crystal	symmetry	case	method	remark	result
BeGeO₃	R-3	neutral O monovacancy, oxygen-rich environment	ML-r²SCAN+U	-	defect formation enthalpy ΔHf 5.32 eV
Cd₂GeO₄	R-3	-	ML-r²SCAN	-	high-frequency dielectric constant 3.59
Sr2Ge2Si	Cmmm	-	ML-r²SCAN	-	ρ(300 K) 43.9 uOhm cm
ZnBe₃Se₄ (zinc beryllium selenide)	P-43m	As replacing Se	an ML model of the study of a defect (r²SCAN, against HSE06's band edges, with one trapped carrier's self-interaction removed)	further charges may be stable	formation energy of the defect with the Fermi level at mid-gap, under growth conditions that favour it 0.34 eV
Er₂Ni₃B₆ (erbium nickel boride)	Pmc2₁	-	ML-r²SCAN	4f levels left out	estimated energy band gap 0.00 eV
In₀.₂₅Al₀.₁₂₅Ga₀.₆₂₅As/Ge interface, coherently strained to (110)-oriented Si₀.₈₇₅Ge₀.₁₂₅	-	-	ML-HSE06 + spin-orbit coupling	this method failed a lab check	conduction band offset of Ge with respect to In₀.₂₅Al₀.₁₂₅Ga₀.₆₂₅As 0.00 eV
ZnTaN2	P63mc	(10-10) surface	ML-r²SCAN	-	work function 3.96 eV
Na₂PdTe₂ (sodium palladium telluride)	Cmc2₁	-	ML-HSE06, on the structure from r²SCAN+rVV10	-	ion-clamped dielectric constant from the HSE06 hybrid functional 8.1